formula & method & remark & ΔEf [eV/atom] \\
\hline
a-Hf0.48Nb0.29Al0.12Ti0.11O2.085 & ML-r2SCAN+rVV10 & a learned potential made the glass & -3.36 \\
amorphous W49Ni25Si19B7 & ML-r2SCAN & a learned potential made the glass & 0.04 \\